Estimates for ideal, clean interfaces

When Ti2AlC(0001)/VH2(110) is calculated with ML-predicted r2SCAN+rVV10, the work of separation is 3.77 J/m².
We ran ML-predicted r2SCAN+rVV10 on Nb2Se3(10-1)/Co2FeAl(111) and found that its work of separation is 1.76 J/m².
We ran ML-predicted r2SCAN+rVV10 on Ru7B3(11-20)/Ti5Si3(10-10) and found that its work of separation is 5.68 J/m².
When Pd2Ge(10-10)/Sn(100) is calculated with ML-predicted r2SCAN+rVV10, the work of separation is 2.05 J/m².
We ran ML-predicted r2SCAN+rVV10 on Ti6O(0001)/SiO2(101) (P41212) (remark: this method failed a lab check: work of separation) and found that its work of separation is 3.35 J/m².
We ran ML-predicted r2SCAN+rVV10 on Ir2Si(001)/CaS(100) (remark: this method failed a lab check: work of separation) and found that its work of separation is 1.37 J/m².
We ran ML-predicted r2SCAN+rVV10 on cubic NbN(100)/Ca2PI(10-14) (remark: this method failed a lab check: work of separation) and found that its work of separation is 0.73 J/m².
We ran ML-predicted r2SCAN+rVV10 on AlInAs2(001) [zincblende (100)]/MgSiAs2(001) and found that its work of separation is 1.32 J/m².
We ran ML-predicted r2SCAN+rVV10 on Hf(10-11)/Ru(10-11) and found that its work of separation is 5.64 J/m².
We ran ML-predicted r2SCAN+rVV10 on TiB2(10-12)/BaO(100) (remark: this method failed a lab check: work of separation) and found that its work of separation is 1.72 J/m².
We ran ML-predicted r2SCAN+rVV10 on K(110) on NbC(001) (rock salt structure) (remark: this method has passed no lab check, and failed one on pairs that react) and found that its work of separation is 0.74 J/m².
When R-3c Cr2O3(10-11) on Fm-3m YN(100) is calculated with ML-predicted r2SCAN+rVV10, the work of separation is 1.99 J/m².